These calculated values have been blurred a little, so none is exact

[approximate HSE06] silicon, complex of a single N interstitial and As substituting for Si at nearest-neighbour separation: binding energy of the neutral pair = 1.25 eV
[approximate HSE06] beta-Ga2O3, F atom occupying an O site paired with Ge in place of one Ga atom: binding energy with the Fermi level at the conduction band's bottom = 0.01 eV
[approximate HSE06] o-HfO2 (Pca21), Ta replacing a Hf atom beside a Sc atom occupying a Hf site (remark: some electrons of Sc_Hf–Ta_Hf(-6) may be the host's own; Sc_Hf–Ta_Hf(-6) may not be converged; some electrons of Ta_Hf(-5) may be the host's own; Ta_Hf(-5) may not be converged): binding energy for Sc_Hf(-1) + Ta_Hf(-5) → Sc_Hf–Ta_Hf(-6) = -0.94 eV
[approximate HSE06] InGaZnO4 (P2/m), nearest-neighbor pair of a H atom at an interstitial site and a Sn atom occupying a Ga site, an ordered alloy: binding energy (positive if they attract) (Sn_Ga(+1) + H_i(+1) → Sn_Ga–H_i(+2)) = -0.25 eV